Learned estimates of DFT results for known or invented materials (not simulated directly)

[ML-DFT (r2SCAN)] B2CTe (space group I-42d): binding energy of the electron polaron = 8 meV
[ML-DFT (r2SCAN)] AgPdGaO4 (space group Imma): binding energy of the electron polaron = 21 meV
[ML-r²SCAN+rVV10 and r²SCAN] rhombohedral Bi2SnO4 (space group #166): binding energy of the electron polaron = 80 meV
[ML-DFT (r2SCAN)] monoclinic YHo3O6 (space group #11): binding energy of the electron polaron = 177 meV
[ML-DFT (r2SCAN)] monoclinic Mg7Zn2Si2Se10S2 (space group #12): binding energy of the electron polaron = 42 meV
[ML-DFT (r2SCAN)] triclinic KVCrS2O (space group #2): binding energy of the electron polaron = 74 meV
[ML-DFT (r2SCAN)] tetragonal CaCd4O5 (space group #87): binding energy of the electron polaron = 58 meV
[ML-r²SCAN+rVV10 and r²SCAN] orthorhombic Cs2Mg3S4 (space group #72): binding energy of the electron polaron = 53 meV
[ML-DFT (r2SCAN)] CsLa(TeO4)2 (space group C2/m): binding energy of the electron polaron = 154 meV
[ML-DFT (r2SCAN)] monoclinic KTbP4O12 (space group #4): binding energy of the electron polaron = 173 meV
[ML-DFT (r2SCAN)] monoclinic potassium magnesium phosphate (space group #14): binding energy of the electron polaron = 179 meV
[ML-r²SCAN+rVV10 and r²SCAN] MgSnHg3P14 (space group R3m): binding energy of the electron polaron = 5 meV
[ML-DFT (r2SCAN)] monoclinic Ba4Zr3TiO12 (space group #8): binding energy of the electron polaron = 235 meV
[ML-DFT (r2SCAN)] Sr2CuZn2P3 (space group P63/mmc): binding energy of the electron polaron = 22 meV
[ML-DFT (r2SCAN)] trigonal NaScMo2O8 (space group #164): binding energy of the electron polaron = 256 meV
[ML-DFT (r2SCAN)] orthorhombic MgSnSb2 (space group #33): binding energy of the electron polaron = 2 meV
[ML-DFT (r2SCAN)] orthorhombic SrIr2RhClO5 (space group #62): binding energy of the electron polaron = 64 meV
[ML-DFT (r2SCAN)] orthorhombic SrSnN2 (space group #33): binding energy of the electron polaron = 46 meV
[ML-DFT (r2SCAN)] CaBiO2Cl (space group Cmcm): binding energy of the electron polaron = 135 meV
[ML-DFT (r2SCAN)] monoclinic NdHo3Te6 (space group #11): binding energy of the electron polaron = 21 meV
[ML-DFT (r2SCAN)] tetragonal strontium metavanadate (space group #114): binding energy of the electron polaron = 319 meV
[ML-DFT (r2SCAN)] monoclinic Ca4MgZnCdS7 (space group #4): binding energy of the electron polaron = 60 meV
[ML-r²SCAN+rVV10 and r²SCAN] monoclinic Cs2PbSn2Se4 (space group #12): binding energy of the electron polaron = 23 meV
[ML-r²SCAN+rVV10 and r²SCAN] TlGdMo2O8 (space group P-3m1): binding energy of the electron polaron = 193 meV